Compound; Space group; Theory; Result
intermetallic CuSnPt4; I4/mmm; ML-r²SCAN; spin polarization at the Fermi level -5 %
silver calcium gold fluoride (AgCaAuF6); P-31c; ML-r2SCAN shifted to the HSE06 gap; Abbe coefficient 6.6
Ba3Sr2Mn5Si4Ge6; P3; ML-r²SCAN; product of resistivity and electron mean free path along the least favourable axis 180 ×10⁻¹⁶ Ω m²
C9H6OS; Pc; ML-r2SCAN shifted to the HSE06 gap; Δn(589 nm) 0.50